# Output of a DFT surrogate for materials that may not exist (not calculations)

Compound & Space group & Theory & Remark & Result \\
\hline
BaCu$_2$Ga & #166 & ML-r²SCAN & - & modulus of elasticity in shear 22.5 GPa \\
Cu(110)/TmOI(001) junction & - & ML-r2SCAN+rVV10 & this method failed a lab check & interfacial work of separation 0.46 J/m2 \\